* Fm-3m ScAs(100) on I4/mcm Fe2B(101): ML-r²SCAN+rVV10 (remark: this method failed a lab check) W_sep 2.05 J m⁻²
* P21/m PbTi3O7(001) on F-43m AlSb(111)B, fit 2: ML-r²SCAN+rVV10 (remark: this method failed a lab check) W_sep 1.20 J m⁻²
* cubic FeRh(110)/cubic Si(100): ML-r²SCAN+rVV10 (remark: this method failed a lab check) W_sep 3.38 J m⁻²
* monoclinic TaAs₂(10-1)/trigonal MgAl₂C₂(0001): ML-r²SCAN+rVV10 (remark: this method failed a lab check) W_sep 0.86 J m⁻²
* tetragonal Ti₅Te₄(110)/orthorhombic OsP₂(101): ML-r²SCAN+rVV10 (remark: this method failed a lab check) W_sep 1.62 J m⁻²
* hexagonal YSi₂(10-11)/tetragonal CoPt(001): ML-r²SCAN+rVV10 (remark: this method failed a lab check) W_sep 4.00 J m⁻²
* monoclinic Ga₂O₃(100)/orthorhombic CaCl₂(010): ML-r²SCAN+rVV10 (remark: this method failed a lab check) W_sep 0.44 J m⁻²
* Fm-3m Au(111) on F-43m InAs(100): ML-r²SCAN+rVV10 (remark: this method failed a lab check) W_sep 1.55 J m⁻²
* tetragonal In(001)/monoclinic As₂Se₃(010): ML-r²SCAN+rVV10 (remark: this method failed a lab check) W_sep 0.42 J m⁻²
* I4/mmm In(101) on Fm-3m Rb2Se(111): ML-r²SCAN+rVV10 (remark: this method failed a lab check) W_sep 0.38 J m⁻²
* orthorhombic GeSe(100)/monoclinic GaTe(20-1): ML-r²SCAN+rVV10 (remark: this method failed a lab check) W_sep 0.27 J m⁻²
* Pna21 MgGeN2(010) on Pna21 ZnCl2(110): ML-r²SCAN+rVV10 (remark: this method failed a lab check) W_sep 0.96 J m⁻²